Machine-learning estimates for possibly hypothetical materials

Calculations on V3Mn4Zn (P4/mmm, No. 123) with ML-r2SCAN yield a transport spin polarization P_t of 67 %.